Estimates, from a fitted model

ML-estimated characteristic Debye temperature [K]:
CoTiZr | 310
cubic Mo0.97Re0.03 (Im-3m) | 450
Rh15Eu2S15 | 320
CuRh2Se3.56Te0.44 | 190
SmSi3Ru | 390
V0.57Nb0.43 | 310
SnTaSe2 | 190
SrNi2Sb0.26As1.74 | 240
LiDyGe | 340
Pb0.1Sn0.9Se0.05Te0.95 (Fm-3m) | 200
Zn6LaP5O20 | 450
AgPdLi2 | 250
AsPb3 | 120
Ta0.95W0.05Se2 | 200
Mn2Na | 310
V0.8Ru1.2 | 410
SnTa2N | 270
GeAs1.58Tl0.078Se0.312 (P4/nmm) | 230
Ag3Al | 230
Ca0.4Sr0.6Pd3P | 230
Ti3Al0.46Ga0.54 | 460
Ru4DyP12 | 560
Co1.15Fe0.1Ge | 410
LaFeP0.8Sb0.2O | 350